{"formula": "tetragonal RhPdZnAl", "sg": "P4mm, No. 99", "case": "paired Al-on-Zn and Zn-on-Al antisites, charge: 0", "xc": "ML-r²SCAN", "energy to exchange two nearby atoms [eV]": 0.10}